Values estimated by a neural network:

Task: estimate the ML-HSE06 with spin–orbit coupling result for Ga0.8125In0.1875N/Al0.8125In0.1875N on a (0001) AlN substrate (remark: this method failed a lab check).
Answer: valence band lineup (In0.1875Ga0.8125N measured from In0.1875Al0.8125N) 0.58 eV

Task: estimate the ML-HSE06 with spin–orbit coupling result for MgS/In0.4375Al0.375Ga0.1875As on a (001) In0.625Al0.375As substrate (remark: this method failed a lab check).
Answer: valence band lineup (MgS measured from In0.4375Al0.375Ga0.1875As) -2.07 eV